Estimates from a network trained on simulations for possibly hypothetical materials (not first-principles results):

ML-r²SCAN with HSE06 band edges run on CaTi2O5 (#63), interstitial titanium, growth conditions most conducive to defect formation (remark: further charges may be stable) finished: E_form (EF at midgap) = -2.72 eV
ML-r²SCAN and r²SCAN+rVV10 run on Sr3Si2As4 (#15) finished: high-frequency dielectric constant ε∞ = 8.5
ML-HSE06 run on GeAsTe3(10-14) surface (#148), from the bulk band edges finished: ionization potential = 5.11 eV
ML-r²SCAN+rVV10 run on TaN(11-20) [P-62m] on RbLaO2(10-14) (remark: this method failed a lab check) finished: work of separation = 0.87 J m-2